Task: estimate the ML-r2SCAN+rVV10 result for I41/amd ZrSiO4(100) on F-43m ZnS(110) (remark: this method failed a lab check).
Answer: work of separation 0.77 J/m²

Task: estimate the ML-r2SCAN+rVV10 result for Nb$_{3}$Sn (110) on a rhombohedral GeTe (11$\bar{2}$0) substrate (remark: this method failed a lab check).
Answer: work of separation 3.44 J/m²

Task: estimate the ML-r2SCAN+rVV10 result for NiTe$_{2}$ (0001) on a VFeSb (110) substrate (remark: this method failed a lab check).
Answer: work of separation 1.51 J/m²

Task: estimate the ML-r2SCAN+rVV10 result for Pm-3m Ti3AlC(100) on P42/mnm PbO2(110) (remark: this method failed a lab check).
Answer: work of separation 5.22 J/m²

Task: estimate the ML-r2SCAN+rVV10 result for SrSe (100) on an Au (111) substrate (remark: this method failed a lab check).
Answer: work of separation 0.95 J/m²

Task: estimate the ML-r2SCAN+rVV10 result for Y$_{3}$Al$_{5}$O$_{12}$ (110) on a Zn$_{2}$SnO$_{4}$ (001) [spinel (100)] substrate (remark: this method failed a lab check).
Answer: work of separation 2.26 J/m²

Task: estimate the ML-r2SCAN+rVV10 result for PaAs (100) on an AlInN$_{2}$ (010) [wurtzite (10-10)] substrate (remark: this method failed a lab check).
Answer: work of separation 2.19 J/m²

Task: estimate the ML-r2SCAN+rVV10 result for Sr$_{2}$Ru$_{3}$O$_{10}$ (10$\bar{1}$) on a Co$_{2}$Si (001) substrate (remark: this method failed a lab check).
Answer: work of separation 3.40 J/m²

Task: estimate the ML-r2SCAN+rVV10 result for YB$_{12}$ (100) on an AlB2-type YSi$_{2}$ (10$\bar{1}$1) substrate (remark: this method failed a lab check).
Answer: work of separation 2.52 J/m²

Q: What does ML-r2SCAN+rVV10 give for ZnSe (110) on a ZnTe (110) substrate (remark: this method failed a lab check)?
A: The work of separation is 0.53 J/m².

Q: What does ML-r2SCAN+rVV10 give for Al (111) on a GeF$_{2}$ (011) substrate (remark: this method failed a lab check)?
A: The work of separation is 0.55 J/m².

Task: estimate the ML-r2SCAN+rVV10 result for cubic CdSe (110) on an AlN (11$\bar{2}$0) substrate (remark: this method failed a lab check).
Answer: work of separation 0.73 J/m²

Q: What does ML-r2SCAN+rVV10 give for CaO (100) on a PbSe (100) substrate (remark: this method failed a lab check)?
A: The work of separation is 0.54 J/m².

Q: What does ML-r2SCAN+rVV10 give for AgSbF$_{6}$ (100) on a Pt (111) substrate, coincidence cell 2 (remark: this method failed a lab check)?
A: The work of separation is 0.69 J/m².

Task: estimate the ML-r2SCAN+rVV10 result for BaSi$_{2}$O$_{5}$ (100) on a K$_{2}$O (111) substrate (remark: this method failed a lab check).
Answer: work of separation 0.86 J/m²

Q: What does ML-r2SCAN+rVV10 give for Fm-3m Ag(111) on P-3m1 CaCd2P2(10-11), fit 3 (remark: this method failed a lab check)?
A: The work of separation is 1.04 J/m².

Q: What does ML-r2SCAN+rVV10 give for Sn (100) on a HfS$_{3}$ (001) substrate (remark: this method failed a lab check)?
A: The work of separation is 0.37 J/m².

Task: estimate the ML-r2SCAN+rVV10 result for NiAl (110) on a KMgH$_{3}$ (100) substrate (remark: this method failed a lab check).
Answer: work of separation 0.72 J/m²

Q: What does ML-r2SCAN+rVV10 give for RbTmS$_{2}$ (10$\bar{1}$4) on a hexagonal CdSe (11$\bar{2}$0) substrate (remark: this method failed a lab check)?
A: The work of separation is 0.50 J/m².

Q: What does ML-r2SCAN+rVV10 give for KMnF$_{3}$ (100) on a rhombohedral Al$_{2}$O$_{3}$ (01$\bar{1}$2) substrate (remark: this method failed a lab check)?
A: The work of separation is 1.77 J/m².

Q: What does ML-r2SCAN+rVV10 give for Fm-3m HfO2(111) on F-43m ZnTe(100) (remark: this method failed a lab check)?
A: The work of separation is 0.49 J/m².

Task: estimate the ML-r2SCAN+rVV10 result for Fm-3m YH2(111) on P63mc ZnO(0001)A, fit 2 (remark: this method failed a lab check).
Answer: work of separation 2.41 J/m²

Q: What does ML-r2SCAN+rVV10 give for NaErS$_{2}$ (0001) on an AgAlS$_{2}$ (101) substrate (remark: this method failed a lab check)?
A: The work of separation is 0.45 J/m².

Task: estimate the ML-r2SCAN+rVV10 result for Fm-3m Rh(100) on F-43m AlP(110) (remark: this method failed a lab check).
Answer: work of separation 3.69 J/m²

Task: estimate the ML-r2SCAN+rVV10 result for R-3m AgScO2(01-12) on I-42d CuInS2(101) (remark: this method failed a lab check).
Answer: work of separation 0.78 J/m²

Task: estimate the ML-r2SCAN+rVV10 result for Y$_{2}$C$_{3}$ (110) on a GaS (0001) substrate (remark: this method failed a lab check).
Answer: work of separation 1.12 J/m²

Task: estimate the ML-r2SCAN+rVV10 result for TaAs$_{2}$ (100) on a SnO$_{2}$ (110) substrate, coincidence cell 2 (remark: this method failed a lab check).
Answer: work of separation 1.58 J/m²

Task: estimate the ML-r2SCAN+rVV10 result for P6/mmm CoSn(0001) on I-42d GaAsN2(100) (remark: this method failed a lab check).
Answer: work of separation 2.51 J/m²

Q: What does ML-r2SCAN+rVV10 give for SnS$_{2}$ (0001) on a BeS (110) substrate (remark: this method failed a lab check)?
A: The work of separation is 0.20 J/m².

Q: What does ML-r2SCAN+rVV10 give for Dy (10$\bar{1}$0) on a PbCl$_{2}$ (100) substrate (remark: this method failed a lab check)?
A: The work of separation is 2.12 J/m².

Task: estimate the ML-r2SCAN+rVV10 result for Fd-3m La2Hf2O7(110) on F-43m ZnSe(110) (remark: this method failed a lab check).
Answer: work of separation 0.64 J/m²

Q: What does ML-r2SCAN+rVV10 give for C2/c YNbO4(22-1) on Fm-3m K2S(111) (remark: this method failed a lab check)?
A: The work of separation is 0.50 J/m².